Calculated results with some random noise added

m-hafnium dioxide, Al_Hf-Cu_i; approximate HSE06 hybrid DFT; complex binding energy ((Al_Hf–Cu_i)³⁺ formed from Al_Hf⁰ + Cu_i³⁺, positive = bound) 1.76 eV